1. orthorhombic BiMoO6Sc (Fdd2, #43): ML-DFT (r2SCAN) ε_∞ (r2SCAN) 5.11
2. GaP(110)/AgAlSe2(101): ML-r²SCAN+rVV10 (remark: this method failed a lab check) W_sep 0.66 J/m²
3. amorphous Mg40Zr33Mo18Si9 oxide: ML-r²SCAN+rVV10 (remark: a learned potential made the glass) formation energy per atom (E_form) -3.06 eV atom⁻¹
4. Cs2PbCl5F (I4mm): ML-r²SCAN+rVV10 effective mass of holes 2.22 m0